Compound; Symmetry; System; Theory; Remark; Result
Ca₂LaOsO₆; P2₁/c; -; ML-r²SCAN; -; G-modulus 57 GPa
hexagonal Mg(10-11) contact on cubic AgCl(100); -; -; ML-r2SCAN+rVV10 with HSE06 band edges; this method failed a lab check; φ_Bn 0.38 eV
Tl(0001) on W5Si3(101) (W5Si3 structure); -; -; ML-r2SCAN+rVV10; this method failed a lab check; work of interfacial separation per unit area 1.70 J/m²
CsYSiS₄; P2₁2₁2₁; -; ML-r2SCAN+rVV10; -; bulk modulus K 28.1 GPa
Sm₂Ga₃Ge; Pmm2; -; ML-r2SCAN+rVV10; -; bulk modulus K 86 GPa
cubic Ir(110) grown on cubic Na(111); -; -; ML-r2SCAN+rVV10; this method failed a lab check; interface separation energy 2.27 J/m²
Nb₂O₃(SO₄)₂; P2₁; -; ML-r2SCAN+rVV10; -; hole effective mass m_h* 11.4 m₀
61.1SiO₂–27.8MgO–6.1La₂O₃–5Al₂O₃ glass (mol%); -; -; an ML model of a learned potential; -; mass density (ρ) 3.01 g/cm^3
72SiO₂–28ZrO₂ glass (mol%); -; -; ML-r2SCAN with HSE06's shift; "a learned potential made the glass; this method failed a lab check"; predicted E_Tauc 5.91 eV
BAlAs₂; R3m; neutral missing boron atom (v_B), B-rich; ML-r²SCAN; -; E_f 2.27 eV
MgZn₂As₂; P-4m2; -; ML-HSE; -; predicted electronic band gap 0.95 eV
Fe₂Sn₇(31-1) slab; C2/m; -; ML-r2SCAN+rVV10; -; surface energy 0.72 J/m²
C2/m TaSb2(20-1) on P-3m1 Ta2C(0001), fit 3; -; -; ML-r2SCAN+rVV10; this method failed a lab check; interface separation energy 3.21 J/m²
Ge₃S₅; P2₁/c; -; ML-r2SCAN+rVV10; -; predicted electronic band gap 2.21 eV
Al₂CmN₃; Cmc2₁; neutral missing oxygen atom (v_O), O-rich; ML-r²SCAN; -; E_f 4.62 eV
CsDyHgTe3; Cmcm; -; ML-r²SCAN; -; r2SCAN-calculated ε_inf 6.82
Y₃PdAl₃Sn₂; P-62m; -; ML-r²SCAN; -; electron-phonon resistivity at 300 K 45.1 micro-ohm cm
Tm₂Te₃ (thulium(III) telluride); R3c; -; ML-r2SCAN+rVV10; -; G-modulus 19.1 GPa
glassy Fe₇₆Nb₁₁Co₁₀B₃; -; -; ML-r²SCAN; a learned potential made the glass; mass density (ρ) 7.89 g/cm^3
Na₄BiPu₃S₈; R-3m; -; ML-HSE06+D3; -; predicted electronic band gap 2.48 eV
USc6Ge6; P1; -; ML-r²SCAN; -; G-modulus 53 GPa
AgLaTe4; P4/nbm; (001) surface; ML-r2SCAN+rVV10; -; surface energy 0.43 J/m²
trigonal Ta₂C(0001) grown on orthorhombic SrSn(010); -; -; ML-r2SCAN+rVV10; this method failed a lab check; interface separation energy 1.82 J/m²
RaGe₄O₉; P-6c2; -; ML-r2SCAN+U; -; bulk modulus K 120 GPa
Zr2Ni2InSb; Pm; Zr migration by the vacancy mechanism, charge: 1, path: the easiest; ML-HSE06 on a learned potential's paths; -; E_m 2.24 eV
In₀.₀₆₂₅Ga₀.₉₃₇₅As₀.₆₂₅Sb₀.₃₇₅/In₀.₈₁₂₅Al₀.₁₈₇₅As₀.₇₅P₀.₂₅ interface, coherently strained to (001)-oriented GaAs; -; -; ML-HSE06+SOC; this method failed a lab check; conduction band lineup (In₀.₈₁₂₅Al₀.₁₈₇₅As₀.₇₅P₀.₂₅ measured from In₀.₀₆₂₅Ga₀.₉₃₇₅As₀.₆₂₅Sb₀.₃₇₅) -0.27 eV
In₀.₅Al₀.₄₃₇₅Ga₀.₀₆₂₅As/AlSb interface, coherently strained to (001)-oriented InP₀.₈₇₅Sb₀.₁₂₅; -; -; ML-HSE06+SOC; this method failed a lab check; conduction band lineup (AlSb measured from In₀.₅Al₀.₄₃₇₅Ga₀.₀₆₂₅As) 0.62 eV
Mn[Ge(OH)₄]₂·2H₂O; P2/c; -; ML-r2SCAN+rVV10; -; E_form -1.26 eV/atom
AsSe₂; C2/m; at 300 K; ML-r²SCAN; -; lattice thermal conductivity without isotope scattering 1.23 W/(m K)
NiSbO₃F; P-1; -; ML-r2SCAN+U and HSE06; -; ε_∞ 3.54
GaPSb (Sb content 56.25%)/In₀.₈₁₂₅Ga₀.₁₈₇₅As₀.₉₃₇₅P₀.₀₆₂₅ interface, coherently strained to (110)-oriented GaSb; -; -; ML-HSE06+SOC; this method failed a lab check; conduction band lineup (In₀.₈₁₂₅Ga₀.₁₈₇₅As₀.₉₃₇₅P₀.₀₆₂₅ measured from GaP₀.₄₃₇₅Sb₀.₅₆₂₅) -0.52 eV
Mg3Zn2O5; Pmmm; -; ML-r2SCAN+U; -; G-modulus 106 GPa